Surrogate-model predictions

wurtzite GaN in P63mc, V_N-C_i pair
functional: ML-estimated HSE06
equilibrium binding energy at the valence band's top: -0.27 eV

α-Al2O3, -4 state of vacancy-assisted Sr on Al sites (with V_Al)
functional: surrogate r2SCAN
kinetic barrier to long-range diffusion: 2.67 eV

4H-SiC, complex of N replacing a Si atom and a S_C substitution
functional: ML-HSE06
binding energy evaluated at the valence band's top: -0.47 eV

polar orthorhombic HfO2, P on Hf moving with a neighbouring V_Hf carrying total charge -3
functional: surrogate r2SCAN
long-range migration barrier: 3.34 eV